These calculated values have been blurred a little, so none is exact

## β-Ga2O3, Zr on the Ga site next to a H_i interstitial
approximate HSE06 results
binding energy, neutral complex from neutral partners: 0.3 eV

## baddeleyite-type HfO2, one Sn atom in place of a host Hf atom as a nearest neighbour of C substituting for O
approximate HSE06 results
remark: the host may rearrange around C_O–Sn_Hf(+6); C_O–Sn_Hf(+6) may not be converged; the host may rearrange around C_O(+6); C_O(+6) may not be converged
binding energy of the pair in charge state +6: -0.58 eV